Task: estimate the ML-DFT (r2SCAN) result for Nb in the Al matrix (T = 800 K).
Answer: GB segregation free energy -0.36 eV

Task: estimate the ML-r2SCAN+rVV10 result for Ca₃SrS₄ (P4/mmm).
Answer: K0 60 GPa

Task: estimate the ML-DFT (r2SCAN) result for MoN on BP(001).
Answer: interfacial energy γ -2.31 J m-2

Q: What does ML-r2SCAN+rVV10 with HSE06 band edges give for NaBr (100) (Fm3̄m)/InF₃ (011̄2) (R3̄c)?
A: The valence band offset of NaBr with respect to InF₃ is 3.56 eV.

Q: What does ML-r2SCAN+rVV10 give for amorphous SnO₂-GeO₂-Ga₂O₃-ZnO (molar ratio 38.2:24.7:12.4:24.7) (remark: a learned potential made the glass)?
A: The Young's modulus is 105 GPa.

Q: What does ML-DFT (r2SCAN) give for the (100) surface of MgSc2O4 (Imma) (from the bulk band edges)?
A: The VBM depth below vacuum is 6.21 eV.

Q: What does ML-hybrid DFT (HSE06) give for the WRbO₃Cl(1 0 0) surface (P2₁/m) (from the bulk band edges)?
A: The VBM depth below vacuum is 7.06 eV.

Q: What does ML-r2SCAN+rVV10 with HSE06 band edges give for P63/mmc Mg(10-11) on Pna21 ZnSiN2(120), fit 2 (remark: this method failed a lab check)?
A: The n-type SBH is 2.32 eV.

Task: estimate the ML-r2SCAN+rVV10 with HSE06 band edges result for the V₂O₅ (001)–Ir (001) interface.
Answer: n-type SBH 0.46 eV

Task: estimate the ML-r2SCAN with HSE06's shift result for amorphous Nb₂O₅-TiO₂-HfO₂ (molar ratio 38.9:33.3:27.8) (remark: a learned potential made the glass; this method failed a lab check).
Answer: predicted optical band gap (Tauc) 4.17 eV

Task: estimate the ML-DFT (r2SCAN) result for Cu₃Co₂Sc₈Li₂Ge₇ (I4/mcm).
Answer: predicted Eg 0.00 eV

Q: What does ML-r2SCAN+rVV10 with HSE06 band edges give for a tellurium vacancy defect in HgAu₂SiTe₂Se₂ (C2) (remark: further charges may be stable)?
A: The ε(0/-) − Ev is 0.86 eV.

Q: What does ML-r2SCAN+rVV10 with HSE06 band edges give for MgPdF₆ (0001) (R3̄)/Bi₂MoO₆ (120) (Pca2₁)?
A: The valence band offset of MgPdF₆ with respect to Bi₂MoO₆ is -2.60 eV.

Task: estimate the ML-r2SCAN+rVV10 result for amorphous As₄₉Se₂₆S₂₅ (remark: a learned potential made the glass).
Answer: density 3.92 g/cc

Task: estimate the ML-hybrid DFT (HSE06) result for ThZnTeO₆ (Pbcn).
Answer: formation enthalpy -2.10 eV per atom

Task: estimate the ML-HSE06, on the structure from r2SCANh result for K3Ba2US6 (C2/m).
Answer: ε∞ (HSE06) 4.03

Q: What does ML-DFT (r2SCAN) give for IrZn₆MnScLa (P4/nmm)?
A: The plasma frequency is 2.84 eV.

Q: What does ML-r2SCAN+rVV10 give for amorphous Ge₄₄Se₃₈Sn₁₈ (remark: a learned potential made the glass)?
A: The Young's modulus is 39.5 GPa.

Task: estimate the ML-DFT (r2SCAN) result for amorphous Y₂O₃-ZnO (molar ratio 65.3:34.7) (remark: a learned potential made the glass).
Answer: DC dielectric constant 17.9

Task: estimate the ML-r2SCAN+U result for MoF5 (Pbcm).
Answer: electron effective mass m* 17.5 m_e

Q: What does an ML model of a learned potential give for amorphous SiO₂-La₂O₃ (molar ratio 77.3:22.7)?
A: The density is 3.90 g/cc.

Task: estimate the ML-DFT (r2SCAN) result for YBO2Se (Cmc21) (at 300 K).
Answer: lattice thermal conductivity κ_pure of isotopically pure material 3.8 W m⁻¹ K⁻¹

Q: What does an ML model of a dielectric-dependent hybrid with spin–orbit coupling give for the interface of β-In₀.₂₅Ga₁.₇₅O₃ with β-Al₁.₂₅In₀.₂₅Ga₀.₅O₃, coherently strained to (001)-oriented β-Al₁.₅In₀.₂₅Ga₀.₂₅O₃ (remark: this method failed a lab check)?
A: The valence band offset of β-In₀.₂₅Ga₁.₇₅O₃ with respect to β-Al₁.₂₅In₀.₂₅Ga₀.₅O₃ is 0.25 eV.

Q: What does ML-DFT-PBEsol give for the Pt₃CaLi₂(0 1 0) surface (Cmcm)?
A: The γ_surf is 1.08 J m-2.

Q: What does ML-DFT (r2SCAN) give for Ge (110) covered by Ni₂P?
A: The interfacial energy γ is 0.78 J m-2.

Q: What does ML-DFT (r2SCAN) give for HfBa₄O₆ (R3̄c) (temperature: 300)?
A: The r2SCAN-BTE orientationally averaged lattice thermal conductivity at 300 K in the isotopically pure limit is 2.18 W m⁻¹ K⁻¹.

Q: What does ML-DFT (r2SCAN) give for a dilute Ge solute in Ag (Fm-3m)?
A: The impurity solution energy relative to its pure element is 0.46 eV.

Q: What does ML-DFT (r2SCAN) give for AcScB₂O₆ (R3̄)?
A: The hole eff. mass is 1.99 m_e.

Q: What does ML-r2SCAN with HSE06 band edges give for chromium substituting for magnesium in CaMgC₂O₆ (R3̄) (remark: further charges may be stable)?
A: The ε(0/-) − Ev is 6.37 eV.

Q: What does ML-HSE06 with spin–orbit coupling give for the interface of In₀.₈₁₂₅Ga₀.₁₈₇₅P₀.₆₂₅Sb₀.₃₇₅ with Al₀.₃₇₅Ga₀.₆₂₅Sb, coherently strained to (001)-oriented GaSb (remark: this method failed a lab check)?
A: The valence band offset of In₀.₈₁₂₅Ga₀.₁₈₇₅P₀.₆₂₅Sb₀.₃₇₅ with respect to Al₀.₃₇₅Ga₀.₆₂₅Sb is -0.23 eV.

Q: What does ML-DFT (r2SCAN) give for the CuZr(1 0 1) surface (P1)?
A: The workfunction is 3.75 eV.

Q: What does ML-r2SCAN+rVV10 with HSE06 band edges give for BaTiO₃ (010) (Amm2)/NaMgF₃ (001) (Pnma)?
A: The valence band offset of BaTiO₃ with respect to NaMgF₃ is 3.12 eV.